These notes report only estimates from a machine-learned model of what the named methods would give, not calculations or measurements. Some random noise has been added.

Method: surrogate HSE06; property: sequential binding energy (energy with which the preformed neutral cluster holds one further neutral interstitial); structure: a cluster of four Be substituted next to a vacancy in silicon after capturing an interstitial Na atom; value: 3.07 eV.
The value we adopt for the surrogate HSE06 pairing energy (isolated neutral defects minus neutral pair, positive if bound) of the Cr_Si substitutional defect next to an interstitial Mn atom in silicon is 2.54 eV.
Here the interstitial-to-cluster binding energy for a cluster of one Ga substituted next to a vacancy in Ge after capturing one O atom in an interstitial position (remark: all defects neutral) is given by surrogate HSE06 as 2.4 eV.
Density functional theory with surrogate HSE06 puts the trapping energy (energy released when the neutral cluster binds one more neutral interstitial) for the Se3V complex in Ge (Fd-3m) after capturing an extra Zr atom between lattice sites at about 2.64 eV.
We report the surrogate HSE06 pair stabilization energy (energy saved by combining two neutral defects into a neutral complex) for one H atom in an interstitial position next to an interstitial Ta atom in silicon as about 1.7 eV.
Surrogate HSE06 predicts the neutral-pair binding energy for the Ni_i defect immediately neighbouring one O atom in an interstitial position in Ge to be 0.4 eV.
Method: surrogate HSE06; property: neutral-state binding energy; structure: the nearest-neighbour configuration of O at a site normally held by Si and a vacant Ge site in SiGe, ordered as zinc blende (the real alloy is random); value: 1.43 eV.
Modelling Sc on the Si sublattice paired with interstitial Zr at nearest-neighbour distance in SiGe, ordered as zinc blende (the real alloy is random) with surrogate HSE06, one finds that the neutral-pair binding energy is 2.0 eV.
The entry for the Zr-on-Ge substitution in the first coordination shell of one La atom in place of a host Si atom in SiGe records the surrogate HSE06 pair binding energy (energy of the isolated neutral defects minus that of the neutral pair) as 2.6 eV.
[surrogate HSE06] The neutral-state binding energy for Zr at a site normally held by Ge in the first coordination shell of substitutional W in Ge is 1.6 eV.
The value we adopt for the surrogate HSE06 attachment energy (one extra neutral interstitial joining a neutral cluster, positive if bound) of the defect in Si made by adding an extra Na atom between lattice sites to a single N3V defect is 3.6 eV.
[surrogate HSE06] The defect-defect binding energy for Ge containing one Zr atom in an interstitial position and substitutional Be on the Ge site as nearest neighbours (remark: all defects neutral) is 1.88 eV.
For a system consisting of one vanadium atom in place of a host Ge atom and an extra Pt atom between lattice sites in adjacent positions in the Ge (Fd-3m) lattice, the surrogate HSE06 neutral-pair binding energy is 1.2 eV.
